Machine-learning estimates, not calculations

crystal, space group, system, functional, remark, result
monoclinic hafnium oxide, "P2₁/c, No. 14", scandium substitutional on hafnium paired with a nitrogen substitutional on oxygen, surrogate HSE06, shallow levels aren't counted, ε(3+/4+) − E_v 0.75 eV
4H-silicon carbide, "P6₃mc, No. 186", tin substitutional on silicon paired with a phosphorus substitutional on silicon, estimated HSE06, -, "pair binding energy (E_F = E_v + E_g/2, energy released on pairing) 0.03 eV"
α-alumina, -, fluorine at an interstitial site paired with a beryllium substitutional on aluminum, ML-HSE06, shallow levels aren't counted, E_c − ε(1+/2+) 7.76 eV